Formula & Space group & Theory & Estimated band-gap energy [eV] \\
\hline
Co$_{3}$Ga$_{4}$InO$_{12}$ & R$\bar{3}$c, no. 167 & ML-GW (G₀W₀@r2SCAN) & 2.93 \\
La36Mo5SO72 & P-1 & ML-HSE06 hybrid DFT & 3.66 \\